ML estimates

Calculations on monoclinic GeNb$_2$O$_7$ in Cm with ML-r2SCAN meta-GGA yield a formation energy of -2.51 eV/atom.

With ML-r²SCAN+rVV10, we obtain for BeGe2P2 in P222 a formation energy of -0.22 eV/atom.

Calculations on triclinic SrHf$_8$AuO$_{19}$ in P1 with ML-r2SCAN meta-GGA yield a formation energy of -3.35 eV/atom.

Calculations on cubic LaMgPdAg in F-43m with ML-r2SCAN meta-GGA yield a formation energy of -0.45 eV/atom.